{"compound": "BaLi21Zn2P51", "space_group": "Pca21", "method": "ML-r2SCAN+rVV10", "remark": "without LO-TO splitting", "highest phonon wavenumber at q = 0 (without LO–TO splitting) [cm-1]": 529}